Task: estimate the ML-r²SCAN+rVV10 result for the Ti3AlN(100)/CuGaTe2(103) interface (remark: this method failed a lab check).
Answer: work of separation W_sep 1.93 J/m^2

Q: What does ML-r²SCAN+rVV10 give for the MnPt(001)/GdScO3(001) interface (remark: this method failed a lab check)?
A: The work of separation W_sep is 2.04 J/m^2.

Task: estimate the ML-r²SCAN+rVV10 result for the MoGe2(101)/BaHCl(001) interface (remark: this method failed a lab check).
Answer: work of separation W_sep 0.49 J/m^2

Task: estimate the ML-r²SCAN+rVV10 result for the LaB6(111)/LaScO3(100) interface, coincidence cell 2 (remark: this method failed a lab check).
Answer: work of separation W_sep 1.35 J/m^2

Q: What does ML-r²SCAN+rVV10 give for the TiRu(110)/HfSiS(001) interface (remark: this method failed a lab check)?
A: The work of separation W_sep is 2.19 J/m^2.

Q: What does ML-r²SCAN+rVV10 give for the Bi4Ge3O12(100)/Sr3SiO(010) interface (remark: this method failed a lab check)?
A: The work of separation W_sep is 2.05 J/m^2.

Q: What does ML-r²SCAN+rVV10 give for the InI(010)/AgGaSe2(103) interface (remark: this method failed a lab check)?
A: The work of separation W_sep is 0.41 J/m^2.

Task: estimate the ML-r²SCAN+rVV10 result for the bcc W(110)/SiC2N4(100) interface, coincidence cell 2 (remark: this method failed a lab check).
Answer: work of separation W_sep 2.21 J/m^2